ML estimates for known or invented materials (not first-principles results)

ML-r2SCAN+rVV10 gives paired Pa-on-Te and Te-on-Pa antisites in Pa1 Te2 in R3m (charge: 0) a site-exchange energy for two neighboring atoms of 4.89 eV.